Approximate values from a learned model for possibly hypothetical materials (not calculations).

ML-DFT-r2SCAN gives orthorhombic Cu8ScGa7O16 [Pna21] a total (electronic + ionic) dielectric constant of 11.5. ML-DFT-r2SCAN predicts that triclinic C2H6KO10P2V2 [P-1] has a total (electronic + ionic) dielectric constant of 5.87. ML-r²SCAN and r²SCAN+rVV10 gives chalcopyrite MgSnSb2 a total (electronic + ionic) dielectric constant of 13.6. ML-DFT-r2SCAN gives triclinic C9H11NO6S [P-1] a total (electronic + ionic) dielectric constant of 4.22.